Vacancy-mediated yttrium self-diffusion in orthorhombic perovskite yttrium indate (ion charge: 3, path: the easiest) was studied in ML-HSE06 on a learned potential's paths, where its migration barrier equals 2.78 eV.
Bi₂Te₃(0001) [R3̄m] contacted by HoMg(110) [Pm3̄m] was studied in ML-r2SCAN+rVV10 with HSE06 band edges (remark: this method failed a lab check; 4f levels left out), where its electron barrier equals -0.63 eV.
Within ML-r2SCAN meta-GGA, InGaAs₂(110) with a PdSn₃ overlayer is found to have an interface energy of 0.56 J/m².
Within an ML model of a dielectric-dependent hybrid + SOC, the β-Al₁.₂₅In₀.₅Ga₀.₂₅O₃/β-AlGa₀.₅In₀.₅O₃ heterojunction grown on β-Al₀.₅Ga₁.₅O₃(2̄01) (remark: this method failed a lab check) is found to have an electron barrier from the first layer into the second of -0.34 eV.
1L WSSe (Se side down)/Sb(011̄2) was studied in ML-r2SCAN+rVV10 with HSE06 band edges (remark: this method failed a lab check), where its electron barrier equals 0.94 eV.
melt-quenched amorphous Ge₀.₀₉As₀.₂₂Se₀.₅₄S₀.₁₅ was studied in ML-r2SCAN+rVV10 (remark: a learned potential made the glass), where its density equals 3.99 g/cm³.
Within ML-r2SCAN+rVV10, CsLiPbS₂ (C2/m, #12) is found to have an estimated band gap of 2.07 eV.
Within ML-r2SCAN meta-GGA, crystalline ZrTa on amorphous HfO2 (remark: a learned potential made the glass) is found to have a unrelaxed work of separation of 3.58 J/m².
Within ML-r2SCAN with HSE06 band edges, P_Co in K₄CoP₂S₈ (P1̄, #2) (remark: further charges may be stable) is found to have a transition level above valence band (0/-1) of 2.05 eV.
Within ML-HSE06 hybrid DFT, HfZrSi₂ (Pmn2₁, #31) is found to have an estimated band gap of 0.00 eV.
Ca₅(FeO₃)₃F (Cm, #8) was studied in ML-r2SCAN meta-GGA, where its static permittivity equals 21.5.
Within ML-r2SCAN meta-GGA, a Ru₂Si(001) slab (P4mm, #99) is found to have a work function of 4.66 eV.